Calculated results with some random noise added

rutile GeO2, interstitial Cu atoms [+2], unpaired electrons: 1 by approximate r2SCAN → migration energy (along [0 0 1]) 0.38 eV
SrTiO3 in I4/mcm, Cr migration by the interstitial mechanism, tetragonal, charge +2, unpaired electrons: 4 by approximate r2SCAN (remark: The search reached its limit of time before it had tried every likely hop, so a lower path is likelier than usual; The lowest form's or the saddle's largest moves, in the smaller cell and then in HSE06, add up to over 0.8 Å, so HSE06's value is less sure) → migration energy (in all three dimensions) 2.1 eV
BeO in P63mc, mobile interstitial C with charge -2, wurtzite by approximate r2SCAN → hopping barrier for long-range diffusion (in all three dimensions) 1.82 eV
zinc-blende CdTe, interstitially diffusing S [0] by approximate r2SCAN (remark: The final single points moved r2SCAN's barrier by +0.14 eV, so it depends on the k-points, or on which electronic state a run finds) → activation energy for migration (in all three dimensions) 0.08 eV
3C-SiC, S(Si) diffusing via V(Si), q = +1, unpaired electrons: 1 by approximate HSE06 → migration barrier (in all three dimensions) 5.8 eV
Ga2O3, Sn_Ga–V_Ga pair with charge -2, β-phase by approximate r2SCAN (remark: r2SCAN's barrier changed by -0.33 eV from the smaller supercell to the larger, so it may not be converged in the cell's size) → kinetic barrier to long-range diffusion (along [0 1 0]) 2.42 eV
bulk 2H-WS2, H_int, q = +1 by approximate r2SCAN → rate-limiting migration barrier (within the (0 0 1) plane) 0.1 eV
InP in F-43m, Sc substituting In and migrating via a In vacancy carrying total charge -3, zinc-blende by approximate r2SCAN → kinetic barrier to long-range diffusion (in all three dimensions) 1.15 eV
CaF2 in Fm-3m, interstitial Ru diffusion, fluorite-type, charge +1, unpaired electrons: 3 by approximate r2SCAN (remark: 1 of the search's elastic bands or relaxations gave no result, which could hide a lower path; r2SCAN's barrier changed by -0.36 eV from the smaller supercell to the larger, so it may not be converged in the cell's size) → rate-limiting migration barrier (in all three dimensions) 2.57 eV
SiGe in F-43m, interstitial Hf atoms [0], ordered zinc-blende, unpaired electrons: 2 by approximate r2SCAN (remark: If the spin changes on the way, to 0 unpaired electrons, the barrier in HSE06 could be as low as 1.75 eV) → activation energy for migration (in all three dimensions) 1.75 eV
TiSi2, Nb_Ti + V_Ti complex, C54 by approximate r2SCAN → energy barrier for diffusion (excluding formation) (in all three dimensions) 4.49 eV
Y2O3 in Ia-3, interstitial Co atoms in charge state +1, bixbyite, unpaired electrons: 2 by approximate HSE06 → migration enthalpy (in all three dimensions) 0.96 eV
zinc telluride (ZnTe) in F-43m, No. 216, interstitial vanadium diffusion, zinc-blende, q=0, unpaired electrons: 3 by approximate DFT (r2SCAN) (remark: The search reached its limit of time before it had tried every likely hop, so a lower path is likelier than usual; In r2SCAN, at the highest saddle, a mostly filled level lies 0.31 eV above the host's conduction edge, so with that method's gap the defect may not hold this charge there; If the spin changes on the way, to 5 unpaired electrons, the barrier in r2SCAN could be as low as 0.73 eV; If the spin changes on the way, to 5 unpaired electrons, the barrier in HSE06 could be as low as 0.82 eV) → three-dimensional migration energy 0.71 eV
Al2O3 in R-3c, Mg_i with charge +2, corundum by approximate r2SCAN → diffusion barrier (in all three dimensions) 2.8 eV
bixbyite In2O3, interstitial Cu atoms with charge +1 by approximate HSE06 → long-range migration barrier (in all three dimensions) 0.04 eV
WSe2 in P63/mmc, 0 state of interstitial Ru atoms, bulk 2H, unpaired electrons: 2 by approximate r2SCAN → migration energy (within the (0 0 1) plane) 0.77 eV
GaAs, H_i with charge -1, zinc-blende by approximate r2SCAN → kinetic barrier to long-range diffusion (in all three dimensions) 0.76 eV
zinc-blende ZnSe, In on interstitial sites in the +3 charge state by approximate HSE06 → migration barrier (in all three dimensions) 1.49 eV
garnet Y3Al5O12, diffusing Ti interstitials, q = +4 by approximate r2SCAN (remark: In r2SCAN a form with the displaced host atom further from the guest, or the host further rearranged, lies up to 0.2 eV below the lowest compact form) → diffusion barrier (in all three dimensions) 1.53 eV
AlN, Sn interstitial, q = +4, wurtzite by approximate HSE06 (remark: r2SCAN's barrier changed by -0.40 eV from the smaller supercell to the larger, so it may not be converged in the cell's size; In r2SCAN a form with the displaced host atom further from the guest, or the host further rearranged, lies up to 0.5 eV below the lowest compact form) → long-range migration barrier (within the (0 0 1) plane) 2.46 eV
fcc Ag, Sn_Ag–V_Ag complex by approximate r2SCAN → activation energy for migration (in all three dimensions) 0.77 eV
zircon, ZrSiO4, +3 state of diffusing Sb interstitials by approximate HSE06 → hopping barrier for long-range diffusion (along [0 0 1]) 1.63 eV
cubic BN, diffusing Cr interstitials in the +2 charge state, unpaired electrons: 2 by approximate HSE06 → hopping barrier for long-range diffusion (in all three dimensions) 2.33 eV
bixbyite Sc2O3, B in interstitial configuration, q = +3 by approximate r2SCAN → migration energy (in all three dimensions) 2.28 eV
zinc-blende GaP, Ga-site B with an adjacent Ga vacancy with charge -3 by approximate r2SCAN (remark: The lowest form's or the saddle's largest moves, in the smaller cell and then in HSE06, add up to over 0.8 Å, so HSE06's value is less sure) → kinetic barrier to long-range diffusion (in all three dimensions) 3.09 eV
wurtzite GaN, W atom at an interstitial site [+2], unpaired electrons: 2 by approximate HSE06 → hopping barrier for long-range diffusion (within the (0 0 1) plane) 0.51 eV
ZnS in F-43m, gallium migration by the interstitial mechanism, zinc-blende, charge +1 by approximate r2SCAN → migration energy (in all three dimensions) 0.42 eV
ZrO2 in P21/c, interstitial Ru in charge state +4, monoclinic, unpaired electrons: 2 by approximate r2SCAN → migration enthalpy (along [1 0 1]) 3.19 eV
bcc Nb, Sn_Nb-V_Nb pair by approximate r2SCAN → migration barrier (in all three dimensions) 1.19 eV
rhombohedral LaAlO3, +1 state of Br(i) by approximate r2SCAN → migration barrier (in all three dimensions) 1.18 eV
C in Fd-3m, F atom at an interstitial site [+1], diamond-cubic by approximate r2SCAN (remark: The program warned of excitonic_instability at the lowest form or on the highest hop, so an electronic state may not be the lowest; At the highest saddle the closed shell isn't the lowest electronic state; If the spin changes on the way, to 2 unpaired electrons, the barrier in HSE06 could be as low as 4.49 eV) → diffusion barrier (in all three dimensions) 3.69 eV
MoS2 in P63/mmc, Zr atom at an interstitial site in the 0 charge state, bulk 2H by approximate HSE06 (remark: In r2SCAN a form with the displaced host atom further from the guest, or the host further rearranged, lies up to 0.3 eV below the lowest compact form) → activation energy for migration (within the (0 0 1) plane) 1.29 eV